Estimates for ideal, clean interfaces

| Crystal | Method | Remark | Result |
|---|---|---|---|
| Fm-3m CoSi2(110) on Fm-3m ScSe(100) | ML-estimated r2SCAN+rVV10 | - | separation work 2 J m⁻² |
| rhombohedral MoS2(0001)/CdP2(100) | ML-estimated r2SCAN+rVV10 | - | separation work 0.37 J m⁻² |
| Cu(110)/GaSe(0001) (P6_3/mmc) | ML-estimated r2SCAN+rVV10 | this method failed a lab check: work of separation | separation work 0.73 J m⁻² |
| Zr5Te4(110)/LaNbO4(010) | ML-estimated r2SCAN+rVV10 | this method failed a lab check: work of separation | separation work 0.86 J m⁻² |
| VB2(10-12)/Bi2Te2S(0001) | ML-estimated r2SCAN+rVV10 | this method failed a lab check: work of separation | separation work 1.5 J m⁻² |
| MoB(001)/BaMoO3(100) | ML-estimated r2SCAN+rVV10 | - | separation work 2.42 J m⁻² |
| Aea2 Si2CN4(100) on Fm-3m BaSe(100) | ML-estimated r2SCAN+rVV10 | - | separation work 0.83 J m⁻² |
| ScAl3(110)/Ni3Se2(01-12) | ML-estimated r2SCAN+rVV10 | - | separation work 1.91 J m⁻² |
| CuAu3(100)/SrPd5(0001) | ML-estimated r2SCAN+rVV10 | - | separation work 3.34 J m⁻² |
| LaCuO3(01-12)/Cu3NbS4(100) | ML-estimated r2SCAN+rVV10 | this method failed a lab check: work of separation | separation work 1.07 J m⁻² |
| Pb(111)/N-terminated Ta2N(−12−11) interface | ML-estimated r2SCAN+rVV10 | this method has passed no lab check, and failed one on pairs that react | ideal work of separation (W_sep) 1.53 J m⁻² |
| LaMg2(100)/RbCaF3(110) | ML-estimated r2SCAN+rVV10 | this method failed a lab check: work of separation | separation work 0.78 J m⁻² |
| Ir2P(110)/PtP2(100) | ML-estimated r2SCAN+rVV10 | this method failed a lab check: work of separation | separation work 3.14 J m⁻² |
| Ti(0001)/RbLaO2(0001) | ML-estimated r2SCAN+rVV10 | this method failed a lab check: work of separation | separation work 0.38 J m⁻² |
| Sc(0001)/LaAlO3(10−10) interface | ML-estimated r2SCAN+rVV10 | this method failed a lab check: a work of adhesion's change between two substrates | ideal work of separation (W_sep) 2.59 J m⁻² |
| AlPO4(0001)/AlF3(10-11) | ML-estimated r2SCAN+rVV10 | - | separation work 1.88 J m⁻² |
| ZrSiSe(001)/Tl(10-10) | ML-estimated r2SCAN+rVV10 | - | separation work 0.57 J m⁻² |
| NbRh3(111)/PdTe2(0001) | ML-estimated r2SCAN+rVV10 | - | separation work 2.41 J m⁻² |
| Pt3Sn(111)/Si2N2O(010) interface | ML-estimated r2SCAN+rVV10 | this method failed its lab check | ideal work of separation (W_sep) 2.03 J m⁻² |
| Rh2S3(010)/CsBr(110) | ML-estimated r2SCAN+rVV10 | - | separation work 0.4 J m⁻² |
| VTc(110)/ZnGa2O4(110) | ML-estimated r2SCAN+rVV10 | this method failed a lab check: work of separation | separation work 2.15 J m⁻² |
| TiAl3(001)/Bi2S3(100) | ML-estimated r2SCAN+rVV10 | this method failed a lab check: work of separation | separation work 1.85 J m⁻² |
| TaS2(0001)/PbSe(111) | ML-estimated r2SCAN+rVV10 | this method failed a lab check: work of separation | separation work 0.47 J m⁻² |
| HfTe2(0001)/Ta2N(0001) | ML-estimated r2SCAN+rVV10 | - | separation work 1.63 J m⁻² |
| Ti2GaC(0001)/WSi2(110) | ML-estimated r2SCAN+rVV10 | - | separation work 5 J m⁻² |
| P63/mmc Pt2Si3(0001) on Pm-3m TiIr3(110) | ML-estimated r2SCAN+rVV10 | - | separation work 5.05 J m⁻² |
| LaRh(010)/NbSb2(20-1) | ML-estimated r2SCAN+rVV10 | - | separation work 1.81 J m⁻² |
| P21/c TaON(100) on Pnma YFeO3(100) | ML-estimated r2SCAN+rVV10 | - | separation work 1.52 J m⁻² |
| NiSb(0001)/TbHg(111) | ML-estimated r2SCAN+rVV10 | - | separation work 2.96 J m⁻² |
| NdPt2(110)/RbDyO2(10-14) | ML-estimated r2SCAN+rVV10 | this method failed a lab check: work of separation | separation work 1.38 J m⁻² |
| ZrGe(010)/GaP(100) | ML-estimated r2SCAN+rVV10 | this method failed a lab check: work of separation | separation work 1.86 J m⁻² |
| Sn(100)/WSi2(110) | ML-estimated r2SCAN+rVV10 | - | separation work 1.72 J m⁻² |